Surrogate-model predictions

Q: What does ML-estimated HSE give for a B-for-Hf substitution complexed with an As-for-Hf substitution (B(Hf)–As(Hf)) in monoclinic hafnium oxide (remark: shallow levels aren't counted)?
A: The (0/2−) level relative to the valence band maximum is 3.47 eV.